amorphous La0.9Ca0.1O1.45 on 4H-SiC / ML-r2SCAN with hybrid band edges (remark: a learned potential made the glass; this method failed a lab check) / conduction band discontinuity ΔE_c (positive if higher in the insulator) -0.1 eV